About these data: all values are estimated by a machine-learned model of the named method and are neither calculated nor measured. Some random noise has been added.

Next is one Zn atom in an interstitial position bound to a vacancy whose nearest neighbours include four Te in germanium, where ML-predicted HSE06 puts the neutral-interstitial binding energy at 0.7 eV.
The ML-predicted r2SCAN value of the segregation energy per atom (most stable interface position minus a position inside the semiconductor) for one B atom in place of a host Si atom at the Si(111) face beneath a layer of Pt2Si (ThH2 type) (remark: an idealized interface) is about 0.7 eV.
The interstitial binding energy (relative to the existing neutral cluster and a distant neutral interstitial, positive if bound) for silicon containing an interstitial Ti atom attached to the S2V cluster, according to ML-predicted HSE06, is 2.5 eV.
The ML-predicted HSE06 number for the pair binding strength (energy by which the neutral pair lies below its separate neutral constituents) of orthorhombic Si2N2O with substitutional Te on the O site sitting right next to Cl at a site normally held by O is about -0.31 eV.
ML-predicted r2SCAN predicts the dopant segregation energy for a single Zn interstitial at the boundary between Si(111) and a film of La (remark: an idealized interface) to be -2.48 eV.
The ML-predicted r2SCAN data give the dopant segregation energy for one Ge atom in place of a host Si atom located at the Si(111)/LaGe boundary (remark: an idealized interface) as about -0.45 eV.
For Ag(111) on ZrO2(111) (baddeleyite structure) with 1.0e15 N atoms per square centimetre where the two meet (remark: not checked against measurements), we find the ML-predicted r2SCAN relaxed work of separation (cost per unit area of detaching the film, with the impurity on the more favourable face) to be 0.1 J/m².
Based on ML-predicted r2SCAN, the best-site segregation energy for P on a host lattice site at the interface of Ge(001) with an overlayer of amorphous Zr0.8Sc0.2O1.9 (remark: an idealized interface; a learned potential made the glass) is estimated at -1.10 eV.
In ML-predicted r2SCAN, the interfacial dopant segregation energy associated with the C_i defect where ZrH meets Si(110) (remark: an idealized interface) is about -1.81 eV.
Result for the C-on-Si substitution placed at the amorphous Sc0.9Hf0.1O1.55-on-Si(001) interface (remark: an idealized interface; a learned potential made the glass), ML-predicted r2SCAN level, segregation energy: -1.3 eV.
The segregation energy (negative when the best interface site is more stable than a site inside the semiconductor) for an interface between LaSi2 and SiGe(110) containing an extra Pt atom between lattice sites (remark: an idealized interface), according to ML-predicted r2SCAN, is -2.6 eV.
The ML-predicted r2SCAN data give the relaxed film-substrate work of separation for the Cu(001)/MgF2(110) (rutile structure) interface with 1.3e15 Cl atoms per square centimetre (remark: not checked against measurements) as 0.20 J/m2.
As for the Mg_Ge substitutional defect in the first coordination shell of a single Co atom replacing Ge in SiGe (F-43m), the neutral binding energy (referenced to the two isolated neutral defects, positive if pairing is favoured) with ML-predicted HSE06 comes out at 0.72 eV.
Applied to substitutional Se on the Si site at the plane of contact between TiSe and Si(001) (remark: an idealized interface), ML-predicted r2SCAN gives the best-site segregation energy as about -2.3 eV.
According to ML-predicted HSE06, the neutral-state binding energy for an interstitial Hf atom directly beside an interstitial Cl atom in SiC (P63mc) equals 2.47 eV.
The association energy (energy released on pairing, with all species neutral) that ML-predicted HSE06 assigns to an added Mn atom on top of the layer adjacent to substitutional Sb on the S site in monolayer WS2 is 1.2 eV.
If ML-predicted r2SCAN is used for Ta(110) deposited over 8.8 atoms of Cl per square nanometre on HfO2(001) (baddeleyite structure) (remark: not checked against measurements), the resulting film-substrate work of separation (including relaxation, with the impurity remaining on the surface where it is more stable) is 0.0 J/m2.
